{"compound": "AuXeF6", "space_group": "No. 14", "method": "ML-HSE06", "estimated energy band gap [eV]": 3.12}
{"compound": "CaCdHf2O6 (calcium cadmium hafnium oxide)", "space_group": "No. 26", "method": "ML-HSE06", "estimated energy band gap [eV]": 5.01}
{"compound": "P5H13BrN2O2", "space_group": "No. 8", "method": "ML-HSE06", "estimated energy band gap [eV]": 5.37}
{"compound": "Zn2GeS4", "space_group": "No. 82", "method": "ML-HSE06 with spin-orbit coupling", "estimated energy band gap [eV]": 3.11}